ML-r²SCAN shifted to the HSE06 gap predicts that Ca3SbN in Pm-3m has an index of refraction n for 589 nm light of 3.2. ML-r2SCAN meta-GGA gives the (111) surface of GeS2 in Fd-3m an occupied surface-state energy referenced to the valence band top of 0.31 eV. ML-r2SCAN meta-GGA predicts that Sc4IrMg in P21/m has a N(EF) with SOC of 0.9 per eV per atom. ML-r²SCAN shifted to the HSE06 gap+SOC gives NaBi(SO4)2 in R-3, #148 a refractive index n in the crystallographic c direction at λ = 589 nm of 1.8. ML-r²SCAN+U predicts that Ti8CrO14 in P321, #150 (300 K) has a median mean free path Λ of thermal energy carriers of 54 nm. ML-r²SCAN+rVV10 shifted to the HSE06 gap gives KLa5C2F10 in P21/c a direct-transition absorption onset at α = 10 × 10⁴ cm⁻¹ of 3.1 eV. ML-HSE06, of the electrons alone, at long wavelengths gives Mg2AsN3 in Cmc2_1, #36 a refractive index (RI) of 2.1. ML-r²SCAN+U gives Ca3Fe2ZrO9 in P-3m1, #164 a speed of sound (longitudinal) of 7.8 km s⁻¹. ML-r²SCAN+rVV10 shifted to the HSE06 gap gives KRbNaAs in Cm a maximum theoretical PV efficiency for a 0.5-micrometer-thick absorber (direct absorption only) of 23 %. ML-r²SCAN+rVV10 gives amorphous titanium-calcium-nitrogen (46 at.% Ti, 40 at.% Ca and 14 at.% N, 2.581 g/cm3) (remark: a learned potential made the glass) an average bond length d_avg of 2.89 Å. ML-r2SCAN meta-GGA gives Sc3O2C2 in C2/m a ħω_p (intraband, unscreened) of 2.6 eV. ML-r2SCAN meta-GGA gives Ti2IrIn in P4/mmm, #123 a C66 of 69 GPa. ML-r²SCAN with HSE06 band edges predicts that Cl_O in LiMnPaO5 in C2/c, #15 (under the most favorable growth conditions for the defect) (remark: further charges may be stable) has a formation energy at the VBM for charge state +1 of -0.2 eV. ML-r²SCAN+rVV10 shifted to the HSE06 gap predicts that BaCaSb2TeP2N2 in P-1 has an index of refraction n for 589 nm light of 3.6. ML-r²SCAN+rVV10 with HSE06 band edges predicts that F-43m ZnS(110) on Pna21 MgGeN2(010) has a conduction band offset (ZnS relative to MgGeN2) of -0.1 eV. ML-r²SCAN and r²SCAN+rVV10 predicts that Ge2Se3Te in Cm has a reflectance R (hν < Eg) of 0.19. ML-r2SCAN meta-GGA gives Sc24VNi3Pt8 in Immm, #71 a ρλ product along the least favorable axis of 56 ×10⁻¹⁶ Ω m². ML-r2SCAN meta-GGA predicts that Li3Ac5H2Pt5O20 in Imma has a splitting between the lowest and second-lowest conduction bands of 0.1 eV. ML-r2SCAN meta-GGA gives Li6Sc6TiSb9 in I4/mmm, #139 a bulk modulus B of 58 GPa. ML-r²SCAN+rVV10 gives Sr2AgUS5 in Cmc21 a valence band DOS mass of 3.4 m_e. ML-r²SCAN+rVV10 predicts that LaAuSb in P3m1, #156 has a shear-wave speed cs of 1.9 km s⁻¹. ML-r2SCAN meta-GGA gives ordered Mg0.5Zn0.5MoN2 in R3m, #160 an average sound velocity of 4.8 km s⁻¹. ML-r²SCAN shifted to the HSE06 gap gives YGaO3 in C2/c, #15 a direct-transition absorption onset at α = 1 × 10⁴ cm⁻¹ of 5.3 eV. ML-r2SCAN meta-GGA gives Tb5GaNi3TeSe5 in I4/m, #87 an imaginary part of the dielectric constant at a wavelength of 633 nm of 10. ML-r2SCAN meta-GGA gives Ca2CuRuO6 in Cm, #8 a valence band DOS mass of 5 m_e. ML-r²SCAN+U gives C8H16Mn3N6O16 in P-1, #2 a widest phononic band gap of 1289 cm-1. ML-r²SCAN+rVV10 gives melt-quenched amorphous Sn0.72Ga0.24In0.04O1.86 (remark: a learned potential made the glass) an average bond length d_avg of 2.04 Å. ML-r2SCAN meta-GGA gives HfMnTe in P-62m, #189 a reflectivity (550 nm) of 48 %. ML-r2SCAN meta-GGA gives Ca2HfIr2 in Immm, #71 a cohesive energy per atom with spin-orbit coupling (SOC) of 5.3 eV per atom. ML-HSE06+SOC predicts that Al0.1875Ga0.8125N/In0.3125Al0.4375Ga0.25N on GaN(10−10) has a predicted energy gap of Al0.1875Ga0.8125N of 3.5 eV. ML-r2SCAN meta-GGA gives RhRuZn4 in P2_1/c, #14 a real part of the dielectric function at 633 nm of 0. ML-r2SCAN meta-GGA predicts that a (112)-oriented surface of F3In in I4/mmm, #139 has a tensile surface stress τ averaged over in-plane directions of 1.0 N/m.